Estimates, from a fitted model

Each compound, then its ML-estimated enthalpy of formation [eV/at.]
Cu2AgSe2, -0.16
RbHgBr3, -1.2
BaScOsOF7, -3.2
Fe2SnBr8, -0.78
BaZnAg2Br2Cl4, -1.5
Ca0.4Sr0.6F2, -4.2
YCrSe3, -1.4
Al3F2, -1.9
ZnH2, 0.04
Cr3Fe, 0.07
BaN, -0.64
MnMoSe3, -0.73
Bi0.92Sr0.08FeO2.925, -1.6
Ge3Mg, -0.05
Gd6SO12, -3.5
Pr4N3 (space group R-3m), -1.4
Si2N, -0.45
CeMn3Ni2, -0.26
F5Sb, -2.3
Ca2Ge3O8, -2.5
Yb2ZnO4, -3.2
K4Zr3Pt2Cl24, -1.7
AgO2, 0.08
Mg5C2O7, -2.6